Estimates, from a fitted model

For each compound: ML-estimated Debye temperature θ_D [K]; ML-estimated heat conductivity [W/(m K)]; ML-estimated formation enthalpy [eV atom⁻¹]; ML-estimated rigidity [gigapascals]; ML-estimated bulk modulus K [GPa]
Nb$_{0.53}$Zr$_{0.47}$: 192 16.0 -0.05 23 122
SrCu$_{2}$As$_{1.79}$Sb$_{0.21}$: 237 12.6 -0.59 27 64
La2ZnGe3: 329 2.88 -0.75 46 76
Cd$_{2}$Ge: 231 12.1 0.01 26 59
GaBMo (Cmcm, orthorhombic): 558 27.0 -0.35 130 220
LaLiAs$_{2}$: 300 3.58 -1.2 39 62
NiHfAs (F-43m, cubic): 308 7.3 -0.9 70 158
RbOs2F6: 227 2.03 -1.8 25 57
CaZn3Ru4O12: 503 3.08 -1.6 76 215
RbSiNO: 394 3.19 -1.9 37 70
Ti$_{2}$Lu$_{3}$B$_{3}$: 376 23.6 -0.59 71 111
NiMo3: 425 18.7 -0.02 110 270
Pt2ScY2: 201 10.8 -1.1 29 101
PtNaGe$_{3}$: 239 21.6 -0.34 24 79
Ti0.867Fe1.2436SbOs0.2195: 355 7.1 -0.39 66 140
Cm GeCdCu2TeSe3: 221 1.51 -0.36 21 60